Neural-network predictions for materials that may not exist (not calculations).

Within ML-r2SCAN+rVV10, amorphous SiO2–Y2O3 (71.8 mol% SiO2, 28.2 mol% Y2O3) (remark: a learned potential made the glass) is found to have a formation energy of -3.4 eV/atom.

Within ML-r2SCAN+rVV10, Zn0.61Zr0.39O1.39 glass (remark: a learned potential made the glass) is found to have a formation energy of -2.6 eV/atom.

Si0.39C0.61 glass (2.401 g/cm3) was studied in ML-r2SCAN+rVV10 (remark: a learned potential made the glass), where its formation energy equals 0.5 eV/atom.

Cr18La39Na43 glass was studied in ML-r²SCAN (remark: a learned potential made the glass), where its formation energy equals 0.1 eV/atom.

Within ML-r2SCAN+rVV10, Ge31Sb14Te55 glass (remark: a learned potential made the glass) is found to have a formation energy of 0.0 eV/atom.

Sr0.43Zr0.38Ta0.19O1.665 glass was studied in ML-r2SCAN+rVV10 (remark: a learned potential made the glass), where its formation energy equals -3.4 eV/atom.

Within ML-r2SCAN+rVV10, amorphous Sn8Te62S30 (remark: a learned potential made the glass) is found to have a formation energy of 0.0 eV/atom.

Si0.67Mg0.33OxNy glass (N/(N+O) = 0.17) was studied in ML-r2SCAN+rVV10 (remark: a learned potential made the glass), where its formation energy equals -2.6 eV/atom.